Predictions of a model fitted to DFT:

ML-DD-RSH-CAM run on Ir4 Os6 P6 Sb9 in Pbcn, #60, Si-for-Sb substitution (remark: further charges may be stable) finished: (1−/0) charge transition level above the VBM = 0.02 eV
ML-DFT-HSE06 run on Al2 Cu2 S1 Se3 in C2, #5, Br-for-Se substitution (remark: further charges may be stable) finished: (1−/0) charge transition level above the VBM = 2.27 eV